| Formula | Method | Remark | Effective metal work function [eV] |
|---|---|---|---|
| crystalline ScTiN₂ in contact with a-SiO₂ | ML-r2SCAN | a learned potential made the glass; this method failed a lab check | 3.43 |